| crystal | symmetry | functional | static relative permittivity |
|---|---|---|---|
| SrPtVO5 | C2/c | ML-r2SCAN+U and HSE06 | 18 |
| CuV2O6 (copper metavanadate) | C2/m | ML-r²SCAN | 16 |
| Sc2InGaCu2Te2Se5 | Pc | ML-r²SCAN | 13 |
| Al6 K2 O13 | C2/m | ML-r2SCANh | 7 |
| ZnBi2SnO6 | R3 | ML-r²SCAN | 35 |
| Al2 Be3 Te6 | R3 | ML-HSEsol | 9 |
| LuVO3 perovskite | - | ML-r²SCAN | 19 |
| MgGeN2 | Cm | ML-r²SCAN | 9 |
| calciotantite (CaTa4O11) | - | ML-r²SCAN | 40 |
| pyrochlore Ho2Pt2O7 | - | ML-r²SCAN | 14 |
| Ba1 S3 Sr1 Zn1 | Pnma | ML-HSEsol | 12 |
| In1 Lu1 Se5 Sr2 | Cmc2_1 | ML-r2SCAN and r2SCAN+rVV10 | 14 |
| Bi8 Mn2 O7 Te7 | Fmmm | ML-r2SCAN+rVV10 and HSE06 | 95 |
| Bi2GeSe4 | R-3m | ML-r2SCAN and r2SCAN+rVV10 | 147 |
| In1 Sb1 Se2 Te1 | R3m | ML-r2SCAN+rVV10 | 67 |
| Ba1 Cd1 Dy2 O10 Pd2 Sm2 | P4/mbm | ML-r²SCAN | 23 |
| CsSb(AsO4)2 | P-3 | ML-r²SCAN | 7 |
| TlSbTe2 | R-3m | ML-r2SCANh | 139 |
| Pr3Fe5O12 | I-43m | ML-r2SCAN and HSE06 | 17 |
| Ge1 In2 Te6 | C2/c | ML-r2SCAN and r2SCAN+rVV10 | 18 |
| Ga2 Se2 Te1 | I4_1md | ML-r2SCAN and r2SCAN+rVV10 | 9 |
| Hg2 Mg1 Se5 Zn2 | I-4m2 | ML-r2SCAN and r2SCAN+rVV10 | 13 |
| Ag2Cr2PS6 | C2/m | ML-r²SCAN | 12 |
| Ag3 Cr12 In3 S8 Se16 | F-43m | ML-r²SCAN | 13 |